Machine-learning estimates, not calculations

Calculations on a film of Ba2ZnBi2(110) on CuRhO2(10-14) with estimated r2SCAN+rVV10 yield a work of interfacial separation of 1.85 J/m^2. With estimated r2SCAN+rVV10, we obtain for a film of NbSe2(0001) on TaIr3(111) a work of interfacial separation of 1.88 J/m^2. With estimated r2SCAN+rVV10, we obtain for a film of YSb(100) on SrNb4O6(001) a work of interfacial separation of 1.54 J/m^2. Calculations on P42/mnm CrO2(101) on P63/mmc Os(0001) with estimated r2SCAN+rVV10 yield a work of interfacial separation of 2.64 J/m^2. With estimated r2SCAN+rVV10, we obtain for a film of TiSi2(021) [Cmcm] on CuAu3(110) a work of interfacial separation of 2.62 J/m^2. Calculations on P-31m Ta2N(11-2-1) on P-3m1 PdTe2(0001) with estimated r2SCAN+rVV10 yield a work of interfacial separation of 2.16 J/m^2. Calculations on a film of TiO(201) on Bi(0001) with estimated r2SCAN+rVV10 yield a work of interfacial separation of 1.4 J/m^2. Calculations on Bi(0001) on Al-ended Ta2AlC(0001) (211 MAX structure) with estimated r2SCAN+rVV10 (remark: this method has passed no lab check, and failed one on pairs that react) yield a work of separation (WoS) of 1.04 J/m^2. Calculations on a film of Zn(0001) on In(101) with estimated r2SCAN+rVV10 yield a work of interfacial separation of 0.97 J/m^2. With estimated r2SCAN+rVV10, we obtain for I41/amd MoB(001) on Pm-3m RuAl(110) a work of interfacial separation of 4.95 J/m^2. Calculations on a film of InGaSb2(100) [zincblende (110)] on InSe(0001) [P63/mmc] with estimated r2SCAN+rVV10 yield a work of interfacial separation of 0.18 J/m^2. With estimated r2SCAN+rVV10, we obtain for Im-3m Mo(100) on Pa-3 ZnSe2(100) (remark: this method failed a lab check: work of separation) a work of interfacial separation of 3.52 J/m^2. Calculations on a film of Pd(111) on RbTbSe2(10-14) with estimated r2SCAN+rVV10 (remark: this method failed a lab check: work of separation) yield a work of interfacial separation of 1.35 J/m^2. With estimated r2SCAN+rVV10, we obtain for P63/mmc Re(0001) on Fm-3m GeTe(111) (remark: this method failed a lab check: work of separation) a work of interfacial separation of 2.37 J/m^2. Calculations on Fd-3m ZrMo2(100) on Fm-3m Th(100) with estimated r2SCAN+rVV10 yield a work of interfacial separation of 3.38 J/m^2. Calculations on I-42d CuInSe2(110) on P-4m2 InGaAs2(112) [zincblende (110)] with estimated r2SCAN+rVV10 yield a work of interfacial separation of 1.25 J/m^2. Calculations on P4/mbm V3B2(201) on P63/mmc Ta3AlC2(0001) with estimated r2SCAN+rVV10 yield a work of interfacial separation of 5.59 J/m^2. Calculations on a film of ZnWO4(110) on PbTi3O7(001) with estimated r2SCAN+rVV10 yield a work of interfacial separation of 1.28 J/m^2. Calculations on the Na(110)–Sr-terminated cubic perovskite-structured SrMoO3(001) interface with estimated r2SCAN+rVV10 (remark: this method has passed no lab check, and failed one on pairs that react) yield a work of separation (WoS) of 0.55 J/m^2. Calculations on Fm-3m Ni(100) on P63/mmc Ti2AlN(0001) with estimated r2SCAN+rVV10 yield a work of interfacial separation of 5.53 J/m^2. With estimated r2SCAN+rVV10, we obtain for a film of Ir3Si(001) on YAg(110) a work of interfacial separation of 4.27 J/m^2. With estimated r2SCAN+rVV10, we obtain for a film of Pd3Sn(100) on CrSb(10-10) a work of interfacial separation of 2.64 J/m^2. With estimated r2SCAN+rVV10, we obtain for P42/ncm AuBr(001) on I-42d CuAlTe2(110) a work of interfacial separation of 0.25 J/m^2. With estimated r2SCAN+rVV10, we obtain for a film of TaN(10-10) [P-6m2] on LaSn3(100) a work of interfacial separation of 1.84 J/m^2.